Learned estimates of DFT results for real and hypothetical materials (not calculations)

According to ML-r2SCAN meta-GGA, Hf4PdPt3O14 [C222, no. 21] has a K0 of 231 GPa.
According to ML-HSE06 hybrid DFT, TaMoTe4 [Pm] has an estimated electronic band gap of 0.00 eV.
At the ML-r2SCAN+rVV10 with HSE06 band edges level, a rhombohedral Al2O3(01-12)/La2O2S(0001) junction, fit 3 shows a hole barrier from the film into the substrate of -1.18 eV.
According to ML-HSE06 hybrid DFT, ScAuO3 [Pnma, no. 62] has an estimated electronic band gap of 2.99 eV.
According to ML-r2SCAN meta-GGA, Ti2Pd9Bi [P4/mmm, no. 123] has a K0 of 173 GPa.
At the ML-r2SCAN meta-GGA level, amorphous silicon tantalum aluminum oxynitride (Si0.39Ta0.31Al0.3O1.243N0.508) (remark: a learned potential made the glass) shows an estimated electronic gap counting tail states of 2.68 eV.
According to ML-r2SCAN, quasi-harmonic to first order, Ta2Ti4V3Co6 [P4_2/mnm, no. 136] has a direction-averaged linear expansion coefficient αL(300 K) computed with the r2SCAN functional of 7.4 ×10⁻⁶ K⁻¹.
According to ML-HSE06 with spin-orbit coupling where it matters, over all directions, Na3HgPO4 [P1, no. 1] (carriers: electrons) has a me* of 0.75 m0.
At the ML-r2SCAN meta-GGA level, LaPd5 [P6/mmm, no. 191] shows a ρ(300 K) of 40.9 micro-ohm cm.
According to ML-HSE06 hybrid DFT, KMg2Zn2P3 [Pmmm, no. 47] has an estimated electronic band gap of 1.61 eV.
According to ML-r2SCAN+rVV10 with HSE06 band edges, a SiS2(110)/ZnP2(001) junction has a hole barrier from the film into the substrate of -2.05 eV.
At the ML-r2SCAN meta-GGA level, TiPtSe [F-43m, no. 216] shows a r2SCAN electronic dielectric constant of 21.0.